{"compound": "monoclinic AgGa₂LiS₄", "space_group": "No. 7", "method": "ML-r²SCAN", "h⁺ polaron eff. mass [m_0]": 1.67}